| Crystal | Space group | Theory | Bulk modulus [GPa] |
|---|---|---|---|
| tetragonal Ti₄Ir₃ | #139 | ML-r2SCAN | 210 |
| rhombohedral SnReRhO₇ | #148 | ML-r2SCAN | 39.9 |
| Mn2Al2CrCu2Rh5 | P4/mmm | ML-r2SCAN | 186 |
| triclinic SrMn₃Ti₁₈O₃₈ | #2 | ML-r2SCAN+U | 178 |
| monoclinic Mg₂V₂O₇ | #14 | ML-LDA | 110 |
| rhombohedral Mg₃PtSbTe₂ | #160 | ML-r2SCAN+rVV10 | 62 |
| orthorhombic Cs₃Y₃PuSe₈ | #38 | ML-r2SCAN+rVV10 | 31.9 |
| orthorhombic MgPd₅Al₆ | #65 | ML-r2SCAN | 145 |
| orthorhombic Zn₂SiB₄₈C₂ | #21 | ML-r2SCAN | 223 |
| rhombohedral Sc₂SiTe | #166 | ML-r2SCAN+rVV10 | 74 |
| triclinic BaAsS₂F | #2 | ML-r2SCAN+rVV10 | 30.0 |
| HfNb7SiC6 | I4/mmm | ML-r2SCAN | 259 |